Surrogate-model predictions

formula; space group; system; theory; migration barrier [eV]
SiC; F-43m; vacancy-mediated Zn diffusion on the Si sublattice, 3C, q=-4; surrogate r²SCAN; 3.62
BN; P63/mmc; Co migration by the interstitial mechanism, hexagonal, charge 0; ML-predicted r²SCAN; 0.16
SnO2; P42/mnm; diffusion of interstitial Cu, rutile, q=+3; ML-estimated r²SCAN; 0.53
TiN; Fm-3m; Sr migration by the vacancy mechanism, rock-salt, on N's site, paired with a vacancy of N; surrogate r²SCAN; 3.33
La2O3; P-3m1; diffusion of interstitial Co, hexagonal, q=+3; estimated r²SCAN; 1.59
ZrSiO4; I41/amd; diffusion of interstitial S, zircon-type, q=+2; ML-predicted r²SCAN; 1.21
InP; F-43m; Re migration by the vacancy mechanism, zinc-blende, on In's site, paired with a vacancy of In, charge -1; surrogate r²SCAN; 2.17
ZrO2; P21/c; diffusion of interstitial Ta, monoclinic, q=0; ML-predicted r²SCAN; 2.7
CdTe; -; diffusion of interstitial Ca, q=+2; surrogate HSE; 0.91
Y2O3; Ia-3; diffusion of interstitial P, bixbyite, q=-1; ML-predicted r²SCAN; 1.39
ZnSe; -; diffusion of interstitial Ru, q=+1; ML-predicted HSE; 0.67
TiO2; P42/mnm; diffusion of interstitial Fe, rutile, q=0; ML-predicted HSE; 0.7
Si3N4; P63/m; diffusion of interstitial Ge, β-phase, q=-2; estimated HSE; 0.43
ZnS; F-43m; diffusion of interstitial Mo, zinc-blende, q=+4; ML-predicted r²SCAN; 1.54
C; Fd-3m; H migration by the vacancy mechanism, diamond-cubic, on C's site, paired with a vacancy of C, charge -2; ML-r²SCAN; 3.9
HfO2; P21/c; diffusion of interstitial In, monoclinic, q=+3; estimated r²SCAN; 2.35
AlN; -; diffusion of interstitial Cr, q=+1; ML-estimated r²SCAN; 2.14
TiSrO3; I4/mcm; diffusion of interstitial Ni, tetragonal, q=+4; estimated r²SCAN; 2.22
ZnO; -; diffusion of interstitial Ti, q=+1; ML-r²SCAN; 1.01
GaAs; F-43m; C migration by the interstitial mechanism, zinc-blende, charge +2; surrogate r²SCAN; 0.88
GaP; -; diffusion of interstitial N, q=-1; surrogate HSE; 1.43
GaN; -; vacancy-mediated Se diffusion on the N sublattice, q=+2; surrogate r²SCAN; 4.25
In2O3; Ia-3; Ru migration by the interstitial mechanism, bixbyite, charge 0; ML-HSE; 1.63
HfSiO4; I41/amd; vacancy-mediated P diffusion on the O sublattice, zircon-type, q=-1; estimated r²SCAN; 3.93